Surrogate-model predictions (not simulated directly).

| Crystal | Space group | Functional | Reflectance (450 nm) [%] |
|---|---|---|---|
| Pt3AgB (platinum silver boride) | C2/m | ML-r2SCAN | 50.3 |
| ordered LaFeAg3I1.5Cl9.5 | P-1 | ML-r2SCAN+rVV10 | 14.4 |
| Ni5GaTe2 (nickel gallium telluride) | I4/mmm | ML-r2SCAN+rVV10 | 52.5 |
| Ho2Mg2Si3Sn2Rh5 | I4/mmm | ML-r2SCAN | 44.9 |
| AsAl3 | Pm-3m | ML-r2SCAN | 82.8 |
| EuPd2Si2 | I4/mmm | ML-r2SCAN | 37.3 |
| NaAg2In5 intermetallic | Immm | ML-r2SCAN | 77.8 |
| Ba8CuNi3O2 | P212121 | ML-r2SCAN | 40.1 |